| Crystal | Space group | Method | Debye temperature [K] |
|---|---|---|---|
| Ba2CaV2O8 | R-3m | ML-r2SCAN | 360 |
| Ho9Zr6Ag4B29Ir3 | P3m1 | ML-r2SCAN | 530 |
| Ho₂Ni₁₂P₇ | P6̄ | ML-r2SCAN | 449 |
| BSc₅Se₈ | F4̄3m | ML-r2SCAN | 276 |
| C₁₆F₁₇O₄PSZn | P2₁ | ML-r2SCAN+rVV10 | 223 |
| LaY2Sc9Ge6 | P-6m2 | ML-r2SCAN | 374 |
| Cu₂MgNd₂Pd₅Zn₆ | R3m | ML-r2SCAN | 246 |
| C19H16N4O | Cc | ML-r2SCAN+rVV10 | 304 |
| CaEr₂Se₄ | Pnma | ML-r2SCAN | 246 |
| Sc₂YZn | P4/nmm | ML-r2SCAN | 346 |
| Bi₂Te₄Zn | P2₁ | ML-r2SCAN+rVV10 | 142 |
| Pd₂PtZn₃ | P4/mmm | ML-r2SCAN | 320 |
| MoTa₇ | Cmmm | ML-r2SCAN | 259 |
| GeMn₄Se₈ | R3̄m | ML-r2SCAN | 256 |
| NbPdSc₂ | P4/mmm | ML-r2SCAN | 310 |
| GeN₂Sc₄Se | P2/m | ML-r2SCAN | 553 |
| B₄CrDy | Pbam | ML-r2SCAN | 826 |
| Ba8Mg2Au | C2/m | ML-r2SCAN | 113 |
| AgCa₃Si₃ | P6̄ | ML-r2SCAN | 397 |
| potassium metaantimonate (KSbO₃) | P2₁2₁2₁ | ML-r2SCAN | 355 |
| Zr3GeN2 | P63/mmc | ML-r2SCAN | 524 |
| Al₆Co₂Cu | Fmmm | ML-r2SCAN | 535 |
| TiMn6Al5 | Cmmm | ML-r2SCAN | 468 |
| MgScZn2Rh4 | P321 | ML-r2SCAN | 381 |
| AlAs₃Ni₄ | P4/mmm | ML-r2SCAN | 336 |
| RhTiY₂Zn₄ | Amm2 | ML-r2SCAN | 279 |
| O₉Sc₂Zr₃ | C2/m | ML-r2SCAN | 592 |
| CrGa₉Rh₁₂Ti₂ | P6mm | ML-r2SCAN | 393 |
| BaNiO₄Y | I4mm | ML-r2SCAN+U | 469 |
| AlMg₂Zn | Amm2 | ML-r2SCAN | 385 |
| MnPV | Pnma | ML-r2SCAN | 622 |
| AuBiTaZr₆ | R3m | ML-r2SCAN | 253 |